molybdenum ditelluride (P6₃/mmc, No. 194), tantalum incorporated on the molybdenum sublattice, at the chemical potential limit most favorable to the defect
functional: ML-r2SCAN+rVV10 with HSE06 band edges
remark: further charges may be stable
formation energy (EF = Eg/2): -0.1 eV

Mg2NbNiIr4 (C2/m)
functional: ML-DFT-r2SCAN
free-carrier plasma frequency: 3.7 eV

CuAlCl4 (P-42c), interstitial H
functional: ML-r2SCAN with HSE06 band edges
remark: further charges may be stable
(+/0) CTL above the VBM: 1.3 eV

Y4AsTe3 (P-3m1)
functional: ML-r2SCAN+rVV10
ΔEf: -1.7 eV per atom

rhombohedral MgTiO₃(101̄4) on cubic BeS(110)
functional: ML-r2SCAN+rVV10 with HSE06 band edges
barrier height for holes going from MgTiO₃ to BeS: -2.5 eV

rock-salt InTe(110)/trigonal SiO₂(101̄0) interface
functional: ML-r2SCAN+rVV10
remark: this method failed a lab check
separation work: 1.3 J/m^2

amorphous Y91Si9 oxide
functional: ML-r2SCAN with HSE06's shift
remark: a learned potential made the glass; this method failed a lab check
predicted Tauc-plot optical bandgap: 5.3 eV

ordered Ba₀.₂₅Sr₀.₇₅La₂RuO₆ (P2₁/m, No. 11)
functional: ML-DFT-r2SCAN
ΔEf: -2.9 eV per atom

CsK21Ta8WO34 (Pnma)
functional: ML-DFT-r2SCAN
remark: without LO-TO splitting
ω_max(Γ): 906 1/cm

orthorhombic Al₂TiO₅(010)/trigonal SiO₂(101̄0) interface
functional: ML-r2SCAN+rVV10
remark: this method failed a lab check
separation work: 2.8 J/m^2

In₀.₆₈₇₅Al₀.₀₆₂₅Ga₀.₂₅As/In₀.₅Ga₀.₅As₀.₉₃₇₅P₀.₀₆₂₅, pseudomorphic on InP(001)
functional: ML-HSE06+SOC
remark: this method failed a lab check
barrier height for holes going from In₀.₆₈₇₅Al₀.₀₆₂₅Ga₀.₂₅As to In₀.₅Ga₀.₅As₀.₉₃₇₅P₀.₀₆₂₅: 0.0 eV

a-Sb₀.₅₈Se₀.₃₂B₀.₁
functional: ML-r2SCAN+rVV10
remark: a learned potential made the glass
dens.: 5.4 g/cm^3

Pu2C3-type Y₂C₃(100)/cubic NaF(100) Schottky contact
functional: ML-r2SCAN+rVV10 with HSE06 band edges
remark: this method failed a lab check
Schottky barrier Φn: 1.9 eV

Ca₄Cu₇O₁₁ (Cc, No. 9)
functional: ML-DFT-r2SCAN
ΔEf: -1.6 eV per atom

Ba₃CaO₈RaZn₃ (P2₁/m, No. 11)
functional: ML-DFT-r2SCAN
average lattice thermal conductivity κL at room temperature without isotope scattering (Boltzmann transport equation, r2SCAN): 1.5 W/mK

MgSn2TeO8 (P212121)
functional: ML-DFT-HSE06
predicted band-gap energy: 3.2 eV